* Th3ZrNi4 in Pmm2, no. 25: ML-r2SCAN meta-GGA estimated E_gap with SO coupling 0.0 eV
* Y4Mo2Os3C3 in C2/c: ML-r2SCAN meta-GGA estimated E_gap with SO coupling 0.0 eV
* CaZr2Ni2Rh2Sb4 in Pm, no. 6: ML-HSE06 hybrid DFT estimated E_gap with SO coupling 0.0 eV
* PdIn15Se16S8 in Cmm2, no. 35: ML-HSE06 hybrid DFT estimated E_gap with SO coupling 1.1 eV
* Sn3SiO5 in Cc, no. 9: ML-HSE06 hybrid DFT estimated E_gap with SO coupling 2.2 eV
* ZnIn2GaGe2 in Ibam, no. 72: ML-r2SCAN meta-GGA estimated E_gap with SO coupling 0.0 eV
* SrGe2O4 in P-1: ML-HSE06 hybrid DFT estimated E_gap with SO coupling 4.0 eV
* Sc2Ti4P3C3 in C2/c, no. 15: ML-r2SCAN meta-GGA estimated E_gap with SO coupling 0.0 eV
* Sn7Mo5 in Cm, no. 8: ML-HSE06 hybrid DFT estimated E_gap with SO coupling 0.0 eV
* CsTlAs8Cl2O12 in P6/mmm: ML-HSE06 hybrid DFT estimated E_gap with SO coupling 4.4 eV
* Sr5Rh2Bi in I4/mcm, no. 140: ML-r2SCAN meta-GGA estimated E_gap with SO coupling 0.0 eV
* C24H20BCs in I-42m, no. 121: ML-HSE06 hybrid DFT estimated E_gap with SO coupling 4.9 eV
* Ag2U3S7 in P6_3, no. 173: ML-r2SCAN meta-GGA estimated E_gap with SO coupling 0.2 eV
* MgAu2C2 in R-3m, no. 166: ML-HSE06 hybrid DFT estimated E_gap with SO coupling 0.0 eV
* BiAl(PO4)2 in C2/m, no. 12: ML-r2SCAN meta-GGA estimated E_gap with SO coupling 3.5 eV
* Si2Sb3Te2Pd3Se3 in P2_13, no. 198: ML-HSE06 hybrid DFT estimated E_gap with SO coupling 0.1 eV